Surrogate-model predictions

When Fm-3m TiC(100) on Pnnm FeAs2(010) is calculated with ML-r²SCAN+rVV10 (remark: this method failed a lab check: work of separation), the work of separation is 1.28 J m-2. When P21/c HfO2(10-1) on I41/a SrWO4(101) is calculated with ML-r²SCAN+rVV10, the work of separation is 0.97 J m-2. When hexagonal Mg(0001)/orthorhombic WP$_2$(010) is calculated with ML-r²SCAN+rVV10, the work of separation is 1.65 J m-2. When trigonal HfTe$_2$(0001)/orthorhombic ScGe(111) is calculated with ML-r²SCAN+rVV10, the work of separation is 0.62 J m-2. When trigonal Ni$_2$In$_3$(0001)/cubic TiRu(110) is calculated with ML-r²SCAN+rVV10, the work of separation is 2.77 J m-2. We ran ML-r²SCAN+rVV10 on orthorhombic NbB(001)/hexagonal Cr$_2$AlC(0001) and found that its work of separation is 4.67 J m-2. We ran ML-r²SCAN+rVV10 on tetragonal Cu$_2$ZnSnS$_4$(001)/cubic TlBr(100) and found that its work of separation is 0.53 J m-2. We ran ML-r²SCAN+rVV10 on cubic SmRh(110)/hexagonal WN(10$\bar{1}$0) and found that its work of separation is 2.67 J m-2. We ran ML-r²SCAN+rVV10 on orthorhombic Cr$_3$C$_2$(101)/cubic ErSb(100) and found that its work of separation is 2.44 J m-2. When cubic TaN(100)/tetragonal Na$_4$OI$_2$(001) is calculated with ML-r²SCAN+rVV10 (remark: this method failed a lab check: work of separation), the work of separation is 0.45 J m-2. When orthorhombic YGe(001)/orthorhombic ThS$_2$(001) is calculated with ML-r²SCAN+rVV10 (remark: this method failed a lab check: work of separation), the work of separation is 1.3 J m-2. When cubic V(110)/orthorhombic LaLuO$_3$(001) is calculated with ML-r²SCAN+rVV10 (remark: this method failed a lab check: work of separation), the work of separation is 2.58 J m-2. We ran ML-r²SCAN+rVV10 on hexagonal Os(0001)/hexagonal NiSb(10$\bar{1}$1) and found that its work of separation is 3.27 J m-2. We ran ML-r²SCAN+rVV10 on Im-3m W(110) on P-3m1 BaMg2Sb2(10-11) (remark: this method failed a lab check: work of separation) and found that its work of separation is 1.61 J m-2. When hexagonal LiPd(10$\bar{1}$1)/cubic TbAs(100) is calculated with ML-r²SCAN+rVV10, the work of separation is 1.75 J m-2. When cubic LiZn(111)/orthorhombic Cu$_2$MgSiS$_4$(010) is calculated with ML-r²SCAN+rVV10 (remark: this method failed a lab check: work of separation), the work of separation is 0.75 J m-2. We ran ML-r²SCAN+rVV10 on tetragonal LaOF(100)/orthorhombic K$_2$S$_3$(100) and found that its work of separation is 0.45 J m-2. We ran ML-r²SCAN+rVV10 on hexagonal Hf$_2$S(0001)/cubic PbSe(100) (remark: this method failed a lab check: work of separation) and found that its work of separation is 2.74 J m-2. We ran ML-r²SCAN+rVV10 on hexagonal Pd$_2$Ge(10$\bar{1}$0)/tetragonal Zr$_2$Si(101) and found that its work of separation is 3.5 J m-2. We ran ML-r²SCAN+rVV10 on Pnma SrRuO3(100) on Pnma PrScO3(100) (remark: this method failed a lab check: work of separation) and found that its work of separation is 3.26 J m-2. We ran ML-r²SCAN+rVV10 on monoclinic Nb$_2$Se(001)/triclinic CaGe$_2$O$_5$(010) (remark: this method failed a lab check: work of separation) and found that its work of separation is 0.68 J m-2. When Pca21 ZrO2(100) on Fm-3m Rb2PtCl6(100) is calculated with ML-r²SCAN+rVV10, the work of separation is 0.23 J m-2. When the O-terminated PdCoO$_2$(0001)–Zn(0001) interface is calculated with ML-r²SCAN+rVV10 (remark: this method has passed no lab check, and failed one on pairs that react), the work of separation is 2.86 J m-2. We ran ML-r²SCAN+rVV10 on tetragonal NbGa$_3$(001)/tetragonal Cu$_2$CdGeSe$_4$(001) (remark: this method failed a lab check: work of separation) and found that its work of separation is 1.26 J m-2.